Estimates from a network trained on simulations for materials that may not exist.

When intermetallic Y6Ni2Au in Immm, no. 71 is calculated with ML-r2SCAN, the bare conduction-electron plasma energy E_p is 1.63 eV.

We ran ML-r2SCAN on PrOs4Sb12 (praseodymium osmium antimonide) in Im-3, no. 204 and found that its bare conduction-electron plasma energy E_p is 1.92 eV.